Crystal & Space group & System & Theory & Remark & Result \\
\hline
Ti3IrO & Cmcm & - & ML-r2SCAN & - & Debye temperature from the first moment of the phonon density of states 476 K \\
Pd₂TiIn & Pmmn, No. 59 & - & ML-r2SCAN & - & reflectance at 450 nm 47.7 % \\
CrCs₂F₈ & P2₁/c, No. 14 & - & ML-r2SCAN & - & E(VB) − E(VB−1) in the spin channel of the valence-band maximum 0.003 eV \\
BaSr₃La₂Fe₂O₁₂ & P1, No. 1 & - & ML-r²SCAN+U & - & site magnetic moment (max.) 2.85 Bohr magnetons \\
Li₆TiSi₂Ni₃O₁₂ & P2₁/c, No. 14 & - & ML-r²SCAN shifted to the HSE06 gap & - & Vd 35.9 \\
Pm₃Mn₃Nb₃V₃Co₄ & Imma, No. 74 & - & ML-r2SCAN & - & bulk modulus under hydrostatic loading 101 GPa \\
C8H7ScF4Ag2Ti & P-1 & - & ML-r²SCAN + spin-orbit coupling & - & magnitude of the conduction-band spin splitting 0.0 meV \\
Sb(0001) coating on CuAlO₂(011̄2) & - & - & ML-r²SCAN+rVV10 & - & equilibrium interface separation deq 2.73 Å \\
antimony selenobromide & P3m1, No. 156 & - & ML-r²SCAN shifted to the HSE06 gap + spin-orbit coupling & - & n(589 nm) 3.91 \\
GdAl₃Ge₃ & R3̄, No. 148 & - & ML-r2SCAN & - & ΘD 353 K \\
glassy P₂₅S₅₄Se₂₁ & - & - & ML-r²SCAN+rVV10 & a learned potential made the glass & average coordination number 2.3 \\
RaAlTl₂CoF₁₁ & P1̄, No. 2 & T/K = 300 & ML-r2SCAN & - & c-axis phonon thermal conductivity kph 0.72 W/m-K \\